These calculated values have been blurred a little, so none is exact

| formula | space group | system | functional | result |
|---|---|---|---|---|
| diamond cubic silicon | Fd-3m | complex of Pt at a substitutional site and Bi at a substitutional site (Pt_Si–Bi_Si) | approximate HSE06 | binding energy Eb for (Bi_Si-Pt_Si)⁺¹ formed from Bi_Si⁺¹ + Pt_Si⁰ (energy cost of separating the pair) -0.38 eV |
| zinc blende gallium arsenide | - | complex of a Si dopant on a Ga site and a Cu dopant on a Ga site (Si_Ga–Cu_Ga) | approximate HSE06 | binding energy Eb for p-type limit, EF = Ev (energy cost of separating the pair) 0.35 eV |